Estimated by a model fitted to DFT

ML-estimated HSE06 hybrid DFT run on 4H-silicon carbide, aluminum-nitrogen pair (Al_{C}–N_{i}) (remark: shallow levels aren't counted) finished: (+/2+) CTL above the VBM = 0.98 eV
ML-HSE06 hybrid DFT run on monoclinic HfO2 (space group P21/c), Cd on Hf's site next to Mn on Hf's site finished: pair binding energy (EF at the CBM, energy released on pairing) = -1.13 eV